ML-r2SCAN predicts that BiRh3O6 in P2/m has a formation energy with spin-orbit coupling of -0.95 eV/atom.